Values estimated by a neural network for possibly hypothetical materials (not simulated directly).

With ML-r2SCAN meta-GGA, we obtain for the (221) face of nickel beryllium silicide NiBeSi (space group Cmce) a surface energy of 1.51 J/m².
With ML-PBE0, we obtain for the silver zirconium oxide AgZr7O16 (space group P1) a static dielectric constant of 24.1.
With ML-r2SCAN meta-GGA, we obtain for TiVPd2 (space group Cmcm) a predicted band gap of 0.00 eV.
With ML-r²SCAN+rVV10, we obtain for a VN(100) contact to monolayer PdS2 a unrelaxed work of separation of 0.81 J/m².
With ML-r2SCAN meta-GGA, we obtain for Y5ThMn3C6 (space group Imm2) a predicted band gap of 0.00 eV.
Calculations on P6/mmm BaAg5(0001) on I-42d SiO2(110) with ML-r²SCAN+rVV10 (remark: this method failed a lab check) yield a work of separation of 1.80 J/m².
Calculations on ScAlZr6 (space group Amm2) with ML-r2SCAN meta-GGA yield a predicted band gap of 0.00 eV.
With ML-r²SCAN+rVV10 with HSE06 band edges, we obtain for Te on Hg's site in HgMg2Te3 (space group Cmc21) (remark: further charges may be stable) a transition level above valence band (+1/0) of 0.55 eV.
With ML-r²SCAN+rVV10, we obtain for Pt(100) [Fm-3m] on MoSi2(101) [I4/mmm] (remark: this method failed a lab check) a work of separation of 4.90 J/m².
With ML-r²SCAN+rVV10, we obtain for the palladium tin selenide Pd7SnSe2 (space group I4/mmm) a predicted band gap of 0.00 eV.
Calculations on Pm-3m TiIr3(100) on Fm-3m SrO(100) with ML-r²SCAN+rVV10 with HSE06 band edges (remark: this method failed a lab check) yield an electron barrier of 1.32 eV.
Calculations on a Si3Mo/amorphous ZrO2 stack with ML-r2SCAN meta-GGA (remark: a learned potential made the glass) yield a unrelaxed work of separation of 1.73 J/m².
Calculations on amorphous P78Al15Ca7 oxynitride with 12% N with ML-r²SCAN with HSE06's shift (remark: a learned potential made the glass; this method failed a lab check) yield a predicted Tauc gap of 6.68 eV.
With ML-r2SCAN meta-GGA, we obtain for the interchange of one Zn atom and one Ag atom in Ag-Zn compound Ag3Zn2 (space group Fdd2) (charge: 0) an energy to exchange two nearby atoms of 0.10 eV.
Calculations on the Al(Ca) alloy at 400 K with ML-r2SCAN meta-GGA yield a free energy of segregation to grain boundaries of -1.14 eV.
With ML-r2SCAN meta-GGA, we obtain for the silver tantalum selenide AgTa2Se4 (space group Pmm2) a predicted band gap of 0.00 eV.
Calculations on the palladium titanium sulfide PdTi2S4 (space group Fd-3m) with ML-r2SCAN meta-GGA yield a shear modulus of 28.2 GPa.
With ML-r2SCAN meta-GGA, we obtain for amorphous silicon aluminum strontium oxynitride (Si0.76Al0.15Sr0.09O1.598N0.158) (remark: a learned potential made the glass) a formation energy of -2.79 eV/atom.
Calculations on the magnesium titanium oxide Mg2Ti3O8 (space group P6_3mc) with ML-HSE06 with spin-orbit coupling where it matters, over all directions yield an electron effective mass of 2.38 electron masses.
With ML-HSE06 hybrid DFT, we obtain for Gd3YO6 (space group R-3) an electronic permittivity of 3.66.
Calculations on the Sb(0001)–Li2O(110) interface with ML-r²SCAN+rVV10 (remark: this method failed a lab check) yield a work of separation of 0.35 J/m².
With ML-r²SCAN+rVV10, we obtain for the mercury beryllium telluride HgBe2Te3 (space group Imm2) (remark: without LO-TO splitting) a highest zone-center phonon of 478 cm⁻¹.
With ML-r2SCAN meta-GGA, we obtain for the 3C-SiC(001)/HfIr3 interface an interface energy of 1.77 J/m².
With ML-r2SCAN meta-GGA, we obtain for Mg3Hf6C4O2 (space group P-3m1) a predicted band gap of 0.00 eV.
Calculations on amorphous Ca87Fe13 oxide with ML-r²SCAN+rVV10 (remark: a learned potential made the glass) yield a formation energy of -2.86 eV/atom.
With ML-r²SCAN with hybrid band edges, we obtain for the 4H-SiC–amorphous B0.9Be0.1O1.45 interface (remark: a learned potential made the glass; this method failed a lab check) an electron barrier of 3.53 eV.
With ML-r²SCAN with HSE06 band edges, we obtain for Si on C's site in H18C15N3ClO3 (space group P-1) (remark: further charges may be stable) a transition level above valence band (0/-1) of 2.94 eV.
Calculations on the rubidium lithium strontium iodide RbLiSrI4 (space group P2_1/m) with ML-r²SCAN+rVV10 yield an electron effective mass of 0.47 electron masses.
Calculations on amorphous Se0.47Hf0.32Sb0.21 with ML-r²SCAN with HSE06's shift (remark: a learned potential made the glass; this method failed a lab check) yield a predicted Tauc gap of 1.72 eV.
With ML-r²SCAN+rVV10 on a learned potential's paths, we obtain for calcium diffusion via vacancies in Ca18As5N2O3 (space group Cmc2_1) (path: the easiest) a migration barrier of 0.71 eV.
Calculations on the (10-10) face of magnesium rhodium silicide MgRh6Si4 (space group P-6m2) with ML-r2SCAN meta-GGA yield a surface energy of 2.01 J/m².
With ML-r²SCAN+rVV10, we obtain for the (2-10) face of W4Gd12O25Cl10 (space group P1) a surface energy of 0.81 J/m².